Surrogate-model predictions

trigonal SiTe2(01-11)/cubic ZrIr3(100) by ML-estimated r²SCAN+rVV10 -> work of separation 3.8 J/m²
cubic AlP(111)A/trigonal MgBr2(0001) by ML-estimated r²SCAN+rVV10 -> work of separation 0.3 J/m²